Neural-network predictions for materials that may not exist (not simulated directly):

ML-r²SCAN+rVV10 run on C26H37ClO6SSi (space group P1) finished: hole mass = 17.8 m_e